Estimates for ideal, clean interfaces

Compound & Functional & Remark & Work of separation [J/m²] \\
\hline
hexagonal Re (0001) grown on trigonal GaAsO$_{4}$ (0001) & surrogate r2SCAN+rVV10 & this method failed a lab check: work of separation & 1.99 \\
hexagonal WC (10-10) grown on tetragonal Nb$_{5}$Se$_{4}$ (110) & surrogate r2SCAN+rVV10 & - & 2.08 \\
P212121 ZnO2H2(101) on Pnma BaBr2(100) & surrogate r2SCAN+rVV10 & - & 0.76 \\
Pm-3m SrMg(100) on Fd-3m MgCu2(111) & surrogate r2SCAN+rVV10 & - & 2.39 \\